At the ML-r2SCAN+rVV10 shifted to the HSE06 gap level, C26H10F2N4S2 in P-1 shows a threshold energy for direct absorption of 1 per micrometer of 1.18 eV.
At the ML-r2SCAN+U shifted to the HSE06 gap level, the scandium copper iron oxide Sc2CuFeO4 in P2/m shows a threshold energy for direct absorption of 1 per micrometer of 2.59 eV.
At the ML-r2SCAN shifted to the HSE06 gap with spin–orbit coupling level, Rb2ThAt6 in Fm-3m shows a threshold energy for direct absorption of 1 per micrometer of 2.79 eV.
According to ML-r2SCAN+rVV10 shifted to the HSE06 gap, the rubidium thorium uranium arsenide Rb3Th2UAs6 in C2/m has a threshold energy for direct absorption of 1 per micrometer of 1.60 eV.
According to ML-r2SCAN shifted to the HSE06 gap, Tl2Sr4O6(CO3) in Cm has a threshold energy for direct absorption of 1 per micrometer of 3.37 eV.
According to ML-r2SCAN+rVV10 shifted to the HSE06 gap, LaPS4 in P2_1/m has a threshold energy for direct absorption of 1 per micrometer of 3.42 eV.
According to ML-r2SCAN shifted to the HSE06 gap, K2Rh2NpS6 in C2/m has a threshold energy for direct absorption of 1 per micrometer of 2.38 eV.
According to ML-r2SCAN+rVV10 shifted to the HSE06 gap, Mg2SiTe4 in Pa-3 has a threshold energy for direct absorption of 1 per micrometer of 2.50 eV.
According to ML-r2SCAN+rVV10 shifted to the HSE06 gap, LaMgAuSe3 in P21/m has a threshold energy for direct absorption of 1 per micrometer of 0.89 eV.
At the ML-r2SCAN+U shifted to the HSE06 gap level, the thallium nickel magnesium oxide Tl2Ni2MgO6 in C2/m shows a threshold energy for direct absorption of 1 per micrometer of 2.12 eV.
According to ML-r2SCAN shifted to the HSE06 gap, RbScCr2O8 in Pnma has a threshold energy for direct absorption of 1 per micrometer of 4.01 eV.
At the ML-r2SCAN shifted to the HSE06 gap level, the barium lead zirconium oxide Ba3PbZr2O9 in P-3m1 shows a threshold energy for direct absorption of 1 per micrometer of 4.72 eV.